Estimated by a model fitted to DFT

According to estimated HSE06, Li on Be's site next to Si on Be's site in wurtzite BeO (remark: shallow levels aren't counted) has a location of ε(+1/-1) above the valence band edge of 6.9 eV.
At the ML-estimated HSE06 level, silver at a silicon site paired with a manganese atom at an interstitial site in silicon shows a binding energy with the Fermi level at the conduction band's bottom of 1.82 eV.
At the surrogate HSE06 level, the B_C-Cd_Si pair in 3C-SiC (remark: shallow levels aren't counted) shows a position of the +2/+1 level above the VBM of 0.02 eV.
At the ML-HSE06 level, the C_Ga-F_i pair in β-Ga2O3 shows a binding energy in the neutral charge state of 3.95 eV.
According to surrogate HSE06, O at an interstitial site directly beside W substituting for Ga in zinc-blende GaSb in F-43m has a binding energy (attraction positive) for W_Ga(+1) + O_i(0) → W_Ga–O_i(+1) of 0.18 eV.
At the ML-HSE06 level, arsenic at a nitrogen site next to gallium in place of one nitrogen atom in wurtzite GaN (remark: shallow levels aren't counted) shows a -1/-2 thermodynamic level below the CBM of 0.09 eV.
According to ML-estimated HSE06, a single N interstitial immediately neighbouring one F atom in an interstitial position in diamond-cubic Ge has an equilibrium binding energy at the conduction band's bottom of 0.64 eV.
At the ML-predicted HSE06 level, a nearest-neighbor pair of a Zn_Zr substitution and bromine replacing an oxygen atom in HfZrO4 in Pc (an ordered alloy) (remark: shallow levels aren't counted) shows a transition level above valence band (-1/-3) of 5.22 eV.